Machine-learning estimates, not calculations

[ML-estimated r²SCAN+rVV10] P4/nmm TaMoN(001) on P6/mmm TiB2(0001): interfacial work of separation = 3.9 J m⁻²
[ML-estimated r²SCAN+rVV10] P-3m1 Ta2C(0001) covered by Im-3m Na(110): interfacial work of separation = 1.4 J m⁻²
[ML-estimated r²SCAN+rVV10] film of Al3Sc(111) on Ta-terminated aluminium diboride-type TaB2(0001) (remark: this method has passed no lab check, and failed one on pairs that react): interfacial work of separation = 3.98 J m⁻²
[ML-estimated r²SCAN+rVV10] I-42m Cu2HgGeS4(110) covered by Fm-3m Cu(100) (remark: this method failed a lab check: work of separation): interfacial work of separation = 1.82 J m⁻²
[ML-estimated r²SCAN+rVV10] P4_2/mmc PtS(100) covered by P-3m1 Sm2O2S(0001): interfacial work of separation = 1.17 J m⁻²
[ML-estimated r²SCAN+rVV10] Pm-3m Sr3BiN(110) covered by Pnnm CaCl2(010): interfacial work of separation = 0.42 J m⁻²